Estimates, from a fitted model

ML-estimated band gap [eV]:
FeRu0.9Hf0.1O4 | 0.78
Bi13Te17Cl3 | 0.31
Zn0.82Mn0.18Te | 2.28
CoBr3 (space group P6_3/m) | 1.88
CsSnI0.7Cl2.3 | 2.21
Na4WO5 | 3.84
Cs2Se0.31O0.69 | 1.94
Ca0.3Sr0.7MgZnN2 | 2.32